Machine-learning estimates, not calculations

Formula  Space group  System  Functional  Result
4H-SiC  P6_3mc, No. 186  silicon on the carbon site complexed with cobalt at an interstitial site (Si(C)–Co(i))  ML-predicted hybrid DFT (HSE06)  E_bind (positive means attraction) for neutral pair from neutral constituents 0.45 eV
monoclinic HfO2  P21/c  Te on O's site next to interstitial F  ML-estimated hybrid DFT (HSE06)  E_bind (positive means attraction) for E_F at midgap 0.77 eV